* TaPt2–diamond (111) interface: ML-r2SCAN with HSE06 band edges (remark: this method failed a lab check) electron Schottky barrier 4.21 eV
* Er3Si5–GaN (10-10) interface: ML-r2SCAN with HSE06 band edges (remark: this method failed a lab check; 4f levels left out) electron Schottky barrier 0.66 eV
* WB–c-BN (001) interface: ML-r2SCAN with HSE06 band edges (remark: this method failed a lab check) electron Schottky barrier 3.04 eV
* TiCr2–diamond (100) interface: ML-r2SCAN with HSE06 band edges (remark: this method failed a lab check) electron Schottky barrier 3.84 eV
* YB12–GaSb (100) interface: ML-r2SCAN with HSE06 band edges (remark: this method failed a lab check) electron Schottky barrier 0.34 eV
* Ti2N–Ga2AsP (110) interface: ML-r2SCAN with HSE06 band edges (remark: this method failed a lab check) electron Schottky barrier 0.97 eV
* PdSn4 on Ga2AsP(001): ML-r2SCAN with HSE06 band edges (remark: this method failed a lab check) electron Schottky barrier 1.16 eV
* CoPt–Si (111) interface, with interfacial C: ML-r2SCAN with HSE06 band edges (remark: this method failed a lab check) electron Schottky barrier 0.71 eV
* ZrNi on GaAs(001): ML-r2SCAN with HSE06 band edges (remark: this method failed a lab check) electron Schottky barrier 0.50 eV
* Pd on O-terminated diamond(001): ML-r2SCAN with HSE06 band edges (remark: this method failed a lab check) electron Schottky barrier 2.41 eV
* TaPt3–Si (111) interface: ML-r2SCAN with HSE06 band edges (remark: this method failed a lab check) electron Schottky barrier 0.68 eV
* ScNi2 on α-Ga2O3(11-20): ML-r2SCAN with HSE06 band edges (remark: this method failed a lab check) electron Schottky barrier 0.46 eV
* HfSn–CdSe (0001) interface: ML-r2SCAN with HSE06 band edges (remark: this method failed a lab check) electron Schottky barrier -0.46 eV
* NbN–InAs (100) interface: ML-r2SCAN with HSE06 band edges (remark: this method failed a lab check) electron Schottky barrier -0.35 eV
* ScNiSi on SiGe(110): ML-r2SCAN with HSE06 band edges (remark: this method failed a lab check) electron Schottky barrier 0.53 eV
* W2B on ZnS(110): ML-r2SCAN with HSE06 band edges (remark: this method failed a lab check) electron Schottky barrier 1.17 eV